Learned estimates of DFT results for materials that may not exist (not first-principles results).

Calculations on ordered In0.0625Ga1.9375O3 (P1, triclinic) with ML-r2SCAN yield an electron band mass of 0.27 m0.

With ML-r2SCAN+rVV10, we obtain for strontium gallium arsenide (SrGa2As2) (P63/mmc, hexagonal) an electron band mass of 0.13 m0.

With ML-r2SCAN, we obtain for sodium copper titanium oxide (Na5Cu3Ti4O12) (C2/m, monoclinic) an electron band mass of 2.7 m0.

Calculations on ZnY2Te2S2 (C2) with ML-r2SCAN+rVV10 yield an electron band mass of 0.5 m0.

Calculations on C8H8Se4 (P21/c) with ML-r2SCAN+rVV10 yield an electron band mass of 1.9 m0.

With ML-r2SCAN+U, we obtain for palladium niobium oxide (PdNbO4) (P21/c, monoclinic) an electron band mass of 1.3 m0.

Calculations on Cs3NbTe2S2 (Fmm2, orthorhombic) with ML-r2SCAN+rVV10 yield an electron band mass of 1.2 m0.

With ML-r2SCAN+rVV10, we obtain for O6H14N2 (P3221, trigonal) an electron band mass of 0.6 m0.

With ML-r2SCAN, we obtain for SrIn2TeS3 (P21/c, monoclinic) an electron band mass of 0.3 m0.

Calculations on InGdCuTe2S (Cmcm, orthorhombic) with ML-r2SCAN+rVV10 yield an electron band mass of 0.8 m0.

With ML-r2SCAN, we obtain for calcium indium oxide (Ca3In2O4) (P-3m1, trigonal) an electron band mass of 0.4 m0.

Calculations on gadolinium titanium oxide (Gd2TiO5) (Pnma, orthorhombic) with ML-r2SCAN yield an electron band mass of 3 m0.

With ML-HSE06 with spin-orbit coupling where it matters, we obtain for CsLuMnSeS10 (P-1, triclinic) (carriers: both) an electron band mass of 3 m0.

With ML-r2SCAN+rVV10, we obtain for C26H36N4O6 (P-1, triclinic) an electron band mass of 7 m0.

Calculations on gold chromium selenide (AuCrSe2) (R-3c, rhombohedral) with ML-r2SCAN yield an electron band mass of 0.7 m0.

Calculations on Ca3V7Ni3Cl8O17 (C2/c, monoclinic) with ML-r2SCAN+U yield an electron band mass of 12 m0.

With ML-r2SCAN+U, we obtain for cobalt bismuth oxide (Co5BiO8) (C2/c, monoclinic) an electron band mass of 2.1 m0.

Calculations on sodium hafnium magnesium nitride (NaHf3Mg4N7) (P212121, orthorhombic) with ML-r2SCAN yield an electron band mass of 0.8 m0.

With ML-HSE06 with spin-orbit coupling where it matters, we obtain for Cs6K2H4S3 (P-3, trigonal) an electron band mass of 0.7 m0.

With ML-r2SCAN+rVV10, we obtain for BaCdSi2S3O9 (P63mc) an electron band mass of 1.0 m0.

With ML-r2SCAN, we obtain for mercury aluminum sulfide (HgAl2S4) (Cccm, orthorhombic) an electron band mass of 0.3 m0.

With ML-r2SCAN, we obtain for Ba2CaGd2Cu2PtO10 (C2/m) an electron band mass of 12 m0.

Calculations on C6H16CaN14O10 (P-1, triclinic) with ML-r2SCAN+rVV10 yield an electron band mass of 17 m0.

With ML-r2SCAN+rVV10, we obtain for potassium silver yttrium chloride (KAg2YCl6) (P-1, triclinic) an electron band mass of 0.5 m0.

Calculations on ZrTi3Cd2GeO12 (Pmmn, orthorhombic) with ML-r2SCAN+rVV10 yield an electron band mass of 1.3 m0.

Calculations on K21La5Zn3Cu18O30 (P21/c, monoclinic) with ML-r2SCAN+U yield an electron band mass of 1.3 m0.

With ML-r2SCAN+rVV10, we obtain for Mg6MoO6(BO3)2 (Cmcm, orthorhombic) an electron band mass of 5 m0.

With ML-r2SCAN+rVV10, we obtain for C12H13N3O2S (P21) an electron band mass of 7 m0.

With ML-r2SCAN, we obtain for superfluorous phase B (Mg10Si3O14F4) an electron band mass of 0.5 m0.

Calculations on manganese tantalum oxide (MnTa3O9) (Pmm2, orthorhombic) with ML-r2SCAN+U yield an electron band mass of 1.8 m0.

With ML-r2SCAN, we obtain for Ra2Sr7Pu8N17 (R-3m) an electron band mass of 4 m0.

With ML-r2SCAN+rVV10, we obtain for barium silver gallium telluride (BaAgGaTe3) (P21/m, monoclinic) an electron band mass of 0.3 m0.